# Machine-learning estimates for possibly hypothetical materials (not first-principles results)

[ML-r2SCAN+rVV10 with HSE06 band edges] film of Na3AgO2 (112) on aluminum phosphide (110): valence offset (film less substrate) = 0.32 eV
[ML-r2SCAN] amorphous Ti54Si46 oxide (remark: a learned potential made the glass): predicted gap with tail states = 3.11 eV
[ML-r2SCAN+rVV10 with HSE06 band edges] film of CaGeN2 (100) on CZTS (100), lattice match 2: valence offset (film less substrate) = -1.23 eV
[ML-r2SCAN] Na2PdPtO4 (space group P2/m), (100) face, from the bulk band edges: ionization potential = 2.84 eV
[ML-r2SCAN] W3NiRh4 (space group I4/mmm): shear modulus = 144 GPa
[ML-r2SCAN+rVV10] Cs5Ta5Ge2P3S30 (space group P21/c): hole mass = 11.2 m_e
[ML-r2SCAN+rVV10] TiNi2Cu (space group Pmmn): shear modulus = 75 GPa
[ML-r2SCAN] Mn (space group I-43m), dilute solid solution of titanium: heat of solution from its element = -0.53 eV
[ML-r2SCAN] Mn(O2)(WO3) (space group P2_12_12_1): mean electron mass = 1.86 electron masses
[ML-HSE06] Ge6TeSeS16 (space group R-3m): predicted band gap = 0.82 eV
[ML-r2SCAN] La6MgS8 (space group Fm-3m): resistivity at 300 K = 31.5 μΩ cm
[ML-r2SCAN+rVV10 with HSE06 band edges] single-layer gallium(II) sulfide/yttrium (10-10) (remark: this method failed a lab check): electron barrier = 1.68 eV
[ML-r2SCAN+U+rVV10] KV9P12O47 (space group I4mm): energy of formation = -2.48 eV per atom
[ML-r2SCAN] Mg3GeO5 (space group C2/m): bulk modulus = 136 GPa
[ML-r2SCAN] AlGa18Cu6Pd9 (space group P-6m2): predicted band gap = 0.00 eV
[ML-r2SCAN] amorphous Si59Mg38Sr3 oxide (remark: a learned potential made the glass): predicted gap with tail states = 4.33 eV